Q: What does ML-r²SCAN+rVV10 give for monolayer MoTe2 on NbSe2?
A: The work of adhesion W_adh for rigid separation is 0.35 J/m^2.

Task: estimate the ML-r²SCAN+rVV10 result for the Os(0001)–single-layer phosphorene interface.
Answer: work of adhesion W_adh for rigid separation 3.72 J/m^2

Q: What does ML-r²SCAN+rVV10 give for the Ag(100)–single-layer antimonene interface?
A: The work of adhesion W_adh for rigid separation is 0.89 J/m^2.

Task: estimate the ML-r²SCAN+rVV10 result for monolayer MoSSe (S side down) on Rh(111).
Answer: work of adhesion W_adh for rigid separation 1.65 J/m^2

Task: estimate the ML-r²SCAN+rVV10 result for the Mo(111)–single-layer Bi₂Se₃ interface.
Answer: work of adhesion W_adh for rigid separation 4.45 J/m^2

Task: estimate the ML-r²SCAN+rVV10 result for monolayer SnSe on PtTe2.
Answer: work of adhesion W_adh for rigid separation 0.39 J/m^2

Q: What does ML-r²SCAN+rVV10 give for the Al(110)–single-layer HfSe₂ interface?
A: The work of adhesion W_adh for rigid separation is 0.64 J/m^2.

Q: What does ML-r²SCAN+rVV10 give for the AuAl₂(111)–single-layer WSSe (Se side down) interface?
A: The work of adhesion W_adh for rigid separation is 0.48 J/m^2.